# Approximate values from a learned model for known or invented materials (not calculations)

Calculations on the SnSbO₃F homobilayer with ML-r2SCAN+rVV10 (remark: this method failed a lab check) yield a work of separation of 0.42 J/m².
With ML-r2SCAN+rVV10, we obtain for RbLiSc2Se4 in R3 an electron effective mass of 1.1 electron masses.